Values estimated by a neural network for real and hypothetical materials (not simulated directly)

Sn₂Co₂Mg (Pmmn), (010) facet
functional: ML-DFT (r2SCAN)
surface energy σ: 1.07 J/m^2

TmAs2O4Cl (P4/mmm), (001) surface, from the bulk band edges
functional: ML-DFT (r2SCAN)
remark: 4f levels left out
ionization potential: 6.98 eV